BaCu2F18Ge2Sn (#156) by ML-DFT (r2SCAN) => energy offset ΔE to the next same-spin valence band 0.007 eV
AlLaSn2 (#123) by ML-DFT (r2SCAN) => interband contribution to ε_2 at 1.5 eV 30.1